Within ML-r2SCAN, Pd5Tl3 (space group Pbcm) is found to have a heat of formation of -0.2 eV/atom.

amorphous Ni83Si17 oxide was studied in ML-r2SCAN (remark: a learned potential made the glass), where its static relative permittivity equals 10.